- Ca2NbN3 (I4/m): ML-DFT-r2SCAN total (electronic + ionic) dielectric constant 13
- Rb2Se2 (Pbam): ML-r2SCAN and r2SCAN+rVV10 total (electronic + ionic) dielectric constant 6.5
- Ca9Mg6S5O10 (Cc): ML-DFT-r2SCAN total (electronic + ionic) dielectric constant 15
- Co4Ti2O9 (Cc): ML-r2SCAN+U, with HSE06's ε∞ total (electronic + ionic) dielectric constant 19
- C6H5IO (P212121): ML-DFT-r2SCAN total (electronic + ionic) dielectric constant 4.3
- TlCaO2 (R-3m): ML-r2SCANh total (electronic + ionic) dielectric constant 20
- Gd2TiSi3MoO14 (C2/c): ML-DFT-HSE06 total (electronic + ionic) dielectric constant 15
- Be3Cd3Ge6As8P4 (Fmm2): ML-DFT-r2SCAN total (electronic + ionic) dielectric constant 14
- Mg14ZnVO16 (P4/mmm): ML-r2SCAN+U and HSE06 total (electronic + ionic) dielectric constant 10
- PbPdO3 (R3m): ML-r2SCANh total (electronic + ionic) dielectric constant 28
- Sr5Np14H28SeS11 (P-1): ML-r2SCAN and r2SCAN+rVV10 total (electronic + ionic) dielectric constant 17
- Hf8O15 (P-1): ML-r2SCAN+U and HSE06 total (electronic + ionic) dielectric constant 22